Approximate values: calculated results with some random noise added.

For Sb in place of Ge or Si at the interface of Ge on Si0.25Ge0.75(001) (1.59×10¹⁴ per cm²) (remark: the alloy is an ordered stand-in), we find the approximate HSE06 dopant energy at the interface relative to that in bulk Si₀.₂₅Ge₀.₇₅ to be -0.09 eV.
We report the approximate HSE06 dopant energy at the interface relative to that in bulk Al₀.₂₅Ga₀.₇₅As for N replacing As at the interface between Al₀.₂₅Ga₀.₇₅As and the GaAs(001) substrate (1.56×10¹⁴ cm⁻²) as about -0.05 eV.
Result for Sn in place of Ga or In at the interface of In0.5Ga0.5P on GaAs(001) (0.78×10¹⁴ per cm²), approximate r2SCAN level, dopant energy at the interface relative to that in bulk GaAs: about 0.07 eV.
For Te replacing N at the interface between Al₀.₂₅Ga₀.₇₅N and the GaN(0001) substrate (2.85×10¹⁴ cm⁻²), approximate r2SCAN gives the dopant energy at the interface relative to that in bulk GaN as about 0.1 eV.
With the approximate r2SCAN functional, the dopant energy at the interface relative to that in bulk GaN for Al replacing Ga or In at the interface of In₀.₂₅Ga₀.₇₅N grown on GaN(0001) (2.85×10¹⁴ cm⁻²) works out to -0.08 eV.
For reference, the approximate r2SCAN segregation energy relative to bulk silicon for GaP on Si(001) with Pb incorporated on Si sites at the interface (0.84×10¹⁴ cm⁻²) is -0.13 eV.
Method: approximate r2SCAN; property: dopant energy at the interface relative to that in bulk Si₀.₅Ge₀.₅; structure: zinc occupying Ge or Si lattice sites at the interface of Si₀.₅Ge₀.₅ on (111)-oriented silicon (0.65×10¹⁴ cm⁻²) (remark: the alloy is an ordered stand-in); value: about 0.10 eV.
Our approximate r2SCAN estimate of the dopant energy at the interface relative to that in bulk In₀.₅Ga₀.₅As for Mg replacing Ga or In at the interface of In₀.₅Ga₀.₅As grown on InP(001) (1.43×10¹⁴ cm⁻²) is about 0.1 eV.
For a system consisting of Cd_Al, Cd_Ga or Cd_In at the In₀.₅Al₀.₅P/In₀.₅Ga₀.₅P(001) interface (1.55×10¹⁴ cm⁻²), the approximate r2SCAN dopant energy at the interface relative to that in bulk In₀.₅Al₀.₅P is about -0.17 eV.
If you need the segregation energy relative to bulk germanium for O in an interfacial interstitial site of the GaAs/Ge(110) heterostructure (1.46×10¹⁴ cm⁻²), approximate r2SCAN gives about -0.2 eV.
